| crystal | theory | remark | estimated band gap (tail states included) [eV] |
|---|---|---|---|
| amorphous Si53Ti31Mg9Ca7 oxide | ML-r²SCAN | a learned potential made the glass | 3.18 |